ML-r²SCAN+rVV10 and r²SCAN gives SrHI (No. 129) a strongest IR peak position of 769 cm^-1.
ML-r2SCAN gives Ba7SrIn4F28 (P21/c) a strongest IR peak position of 333 cm^-1.
ML-r2SCAN predicts that Ho3SbO7 (No. 20) has a strongest IR peak position of 312 cm^-1.
ML-r²SCAN+rVV10 and r²SCAN predicts that HgCa2SI2 (No. 36) has a strongest IR peak position of 232 cm^-1.
ML-r2SCAN predicts that CdSe (No. 160) has a strongest IR peak position of 160 cm^-1.
ML-r2SCAN predicts that TiNb(PaO4)3 (R3c) has a strongest IR peak position of 364 cm^-1.
ML-r²SCAN+rVV10 and r²SCAN predicts that HgSr2As2 (No. 72) has a strongest IR peak position of 130 cm^-1.
ML-r²SCAN+rVV10 and r²SCAN predicts that Cs2Ag2HfTe4 (P1) has a strongest IR peak position of 183 cm^-1.
ML-r²SCAN+rVV10 and r²SCAN gives ScBiSe3 (R3m) a strongest IR peak position of 171 cm^-1.
ML-r2SCAN gives ZnSrOS (No. 186) a strongest IR peak position of 331 cm^-1.
ML-r²SCAN+rVV10 and r²SCAN gives Rb2HgCl4 (I4/mmm) a strongest IR peak position of 215 cm^-1.
ML-r²SCAN+rVV10 and r²SCAN predicts that Ho3BaRb3Te7S3 (No. 4) has a strongest IR peak position of 239 cm^-1.
ML-r²SCAN and HSE06 predicts that K4PdP2O8 (No. 12) has a strongest IR peak position of 1027 cm^-1.
ML-r2SCAN predicts that Fr2SiF6 (No. 225) has a strongest IR peak position of 714 cm^-1.
ML-r2SCAN predicts that MgSO4·4H2O (No. 1) has a strongest IR peak position of 3554 cm^-1.
ML-r2SCAN gives Cu2S (No. 224) a strongest IR peak position of 362 cm^-1.
ML-r²SCAN and HSE06 gives NbRb2F6 (No. 164) a strongest IR peak position of 498 cm^-1.
ML-r²SCAN+rVV10 and HSE06 predicts that ReCs2Br6 (No. 225) has a strongest IR peak position of 218 cm^-1.
ML-r2SCAN gives MoAg3O4F (No. 215) a strongest IR peak position of 825 cm^-1.
ML-r²SCAN+rVV10 and r²SCAN predicts that LaLi3As2 (No. 164) has a strongest IR peak position of 252 cm^-1.
ML-r²SCAN and HSE06 predicts that Mg4EuO10B3 (No. 81) has a strongest IR peak position of 1338 cm^-1.
ML-r²SCAN+U and HSE06 gives K2VO6P (No. 14) a strongest IR peak position of 972 cm^-1.
ML-r2SCAN predicts that V2Sr4O9 (No. 4) has a strongest IR peak position of 807 cm^-1.
ML-r²SCAN+rVV10 and r²SCAN predicts that ZnS2O6·6H2O (No. 2) has a strongest IR peak position of 3554 cm^-1.